These calculated values have been blurred a little, so none is exact.

With exchange and correlation described by approximate DFT-r2SCAN, the pair binding energy ((V_Hf-V_O) (q = +1) from V_Hf (q = -1) + V_O (q = +2), > 0 is attractive) for an oxygen–hafnium divacancy (V_O–V_Hf) in monoclinic HfO2 (P21/c) (remark: the host may rearrange around v_Hf–v_O(+1); the host may rearrange around v_Hf(-1)) is about 1.43 eV.
Going by approximate DFT-r2SCAN, the pair binding energy ((Mg_Si-Mg_Si) (q = -2) from Mg_Si (q = -1) + Mg_Si (q = -1), > 0 is attractive) for Si-site Mg neighboring Si-site Mg (Mg_Si–Mg_Si) in alpha-quartz SiO2 (P3221) (remark: Mg_Si–Mg_Si can rearrange into a lower defect) should be 0.6 eV.
Using approximate DFT-HSE06, we find that the pair binding energy (Fermi level at the conduction band minimum, > 0 is attractive) for Si-site P neighboring Si-site Ge (P_Si–Ge_Si) in β-Si3N4 (remark: Ge_Si–P_Si(-5) has rearranged away from the named sites; some electrons of Ge_Si–P_Si(-5) may be the host's own; Ge_Si–P_Si(-5) may not be converged; some electrons of P_Si(-3) may be the host's own) is -1.80 eV.
Going by approximate DFT-HSE06, the pair binding energy (Fermi level at the conduction band minimum, > 0 is attractive) for O-site C neighboring O-site C (C_O–C_O) in bixbyite In2O3 (remark: a level of C_O–C_O may be missing) should be about 5.58 eV.
Question: For the Zn vacancy neighboring Zn-site Si (V_Zn–Si_Zn) in wurtzite ZnO (P63mc), what is the pair binding energy ((Si_Zn-V_Zn) (q = 0) from Si_Zn (q = +2) + V_Zn (q = -2), > 0 is attractive) in approximate DFT-r2SCAN? Answer: about 1.85 eV.
Applied to Y-site Hf neighboring Y-site Ge (Hf_Y–Ge_Y) in cubic Y2O3 (remark: some electrons of Ge_Y(-2) may be the host's own), approximate DFT-r2SCAN gives the pair binding energy ((Ge_Y-Hf_Y) (q = -2) from Ge_Y (q = -2) + Hf_Y (q = 0), > 0 is attractive) as about 1.00 eV.
Result for O-site N neighboring Hf-site La (N_O–La_Hf) in HfSiO4 (I41/amd) (remark: the host may rearrange around La_Hf–N_O(+3)), approximate DFT-HSE06 level, pair binding energy ((La_Hf-N_O) (q = +3) from La_Hf (q = -1) + N_O (q = +4), > 0 is attractive): 1.58 eV.
The pair binding energy (Fermi level at the conduction band minimum, > 0 is attractive) obtained with approximate DFT-HSE06 for Si-site Sc neighboring Si-site P (Sc_Si–P_Si) in 4H-SiC (P63mc) is about 0.26 eV.
The pair binding energy ((Mg_Hf-H_i) (q = +1) from Mg_Hf (q = 0) + H_i (q = +1), > 0 is attractive) for interstitial H neighboring Hf-site Mg (H_i–Mg_Hf) in hafnium zirconium oxide (HfZrO4) (Pc, an ordered alloy) (remark: the host may rearrange around Mg_Hf–H_i(+1); the host may rearrange around Mg_Hf(0)), according to approximate DFT-r2SCAN, is about 0.8 eV.
The short answer is that the approximate DFT-HSE06 pair binding energy ((Ga_Cd-H_i) (q = +2) from Ga_Cd (q = +1) + H_i (q = +1), > 0 is attractive) for interstitial H neighboring Cd-site Ga (H_i–Ga_Cd) in sphalerite-type CdTe is -0.76 eV.
Note that the approximate DFT-HSE06 pair binding energy ((N_O-V_Sc) (q = 0) from N_O (q = 0) + V_Sc (q = 0), > 0 is attractive) for N on O's site next to a vacancy of Sc in cubic Sc2O3 (Ia-3) is 4.52 eV.
Going by approximate PBE0, the pair binding energy ((Ta_Zr-O_i) (q = +2) from Ta_Zr (q = +1) + O_i (q = +1), > 0 is attractive) for Ta on Zr's site next to interstitial O in monoclinic ZrO2 (P21/c) should be about -0.34 eV.
